Values estimated by a neural network for known or invented materials (not calculations).

Cs3VO8C in Cm, O vacancy by ML-r2SCAN with HSE06 band edges (remark: further charges may be stable) → transition level above valence band (+1/0) 1.6 eV
Ni2HgSiTe2S2 in C2, Nb on Si's site by ML-r2SCAN with HSE06 band edges (remark: further charges may be stable) → transition level above valence band (+1/0) 0.6 eV
YF3 in P63/m, Zr on Y's site by ML-HSE06 (remark: further charges may be stable) → transition level above valence band (+1/0) 7.7 eV
SrS in P4/n, S vacancy by ML-DD-RSH-CAM (remark: further charges may be stable) → transition level above valence band (+1/0) 3.4 eV
Co3Hf2As3Se5S2 in P-1, H at an interstitial site by ML-DD-RSH-CAM (remark: further charges may be stable) → transition level above valence band (+1/0) 0.8 eV
Ga2SrAs2 in P2/m, Te on the As site by ML-HSE06 (remark: further charges may be stable) → transition level above valence band (+1/0) 0.8 eV
C12H8Cl6O2 in P-1, O vacancy by ML-DD-RSH-CAM (remark: further charges may be stable) → transition level above valence band (+1/0) 1.3 eV
LaVO4 in I41/a, N on O's site by ML-r2SCAN with HSE06 band edges (remark: further charges may be stable) → transition level above valence band (+1/0) 2.0 eV
Au3Y3Sb4 in I-43d, H at an interstitial site by ML-r2SCAN with HSE06 band edges (remark: further charges may be stable) → transition level above valence band (+1/0) 0.9 eV
WMnSe4 in P-6m2, P on Se's site by ML-HSE06 (remark: further charges may be stable) → transition level above valence band (+1/0) 0.0 eV
Zn2Mg5Ca2Sb2P4 in P2/m, P vacancy by ML-HSE06 (remark: further charges may be stable) → transition level above valence band (+1/0) 0.9 eV
InSc3S6 in R3, Zr on the Sc site by ML-r2SCAN with HSE06 band edges (remark: further charges may be stable) → transition level above valence band (+1/0) 2.3 eV
HfCr2O8 in P-31c, Cr on Hf's site by ML-DD-RSH-CAM (remark: further charges may be stable) → transition level above valence band (+1/0) 1.1 eV
AlGaN2 in I-42d, interstitial H by ML-HSE06 (remark: further charges may be stable) → transition level above valence band (+1/0) 3.3 eV
LiHg2AlS4 in I-42m, Ba on Hg's site by ML-DD-RSH-CAM (remark: further charges may be stable) → transition level above valence band (+1/0) 0.6 eV
ZrCa2O4 in Pbam, Cl on the O site by ML-r2SCAN with HSE06 band edges (remark: further charges may be stable) → transition level above valence band (+1/0) 4.9 eV
Ho2SiO5 in Pnnm, native O interstitial by ML-r2SCAN with HSE06 band edges (remark: further charges may be stable; 4f levels left out) → transition level above valence band (+1/0) 1.0 eV
GaN in P6_3mc, native Ga interstitial by ML-r2SCAN with HSE06 band edges (remark: further charges may be stable) → transition level above valence band (+1/0) 3.2 eV
Ag5CsTe3 in P4_2/mnm, Y on the Ag site by ML-DD-RSH-CAM (remark: further charges may be stable) → transition level above valence band (+1/0) 0.6 eV
TiCaN2 in I-42d, Mg on the Ca site by ML-r2SCAN with HSE06 band edges (remark: further charges may be stable) → transition level above valence band (+1/0) 0.1 eV
Ba2AgSb in Fm-3m, Se on Sb's site by ML-DD-RSH-CAM (remark: further charges may be stable) → transition level above valence band (+1/0) 0.4 eV
NiRb2Se5O in P4_2/m, Cl on the O site by ML-HSE06 (remark: further charges may be stable) → transition level above valence band (+1/0) 0.6 eV
CsPH2Cl8 in P-1, native P interstitial by ML-HSE06 (remark: further charges may be stable) → transition level above valence band (+1/0) 2.2 eV